A fitted model's guesses for known or invented materials (not simulated directly)

Q: What does ML-DFT (r2SCAN) give for Pt₃Al₂Ir₃ (P4/mmm)?
A: The shear modulus is 130 GPa.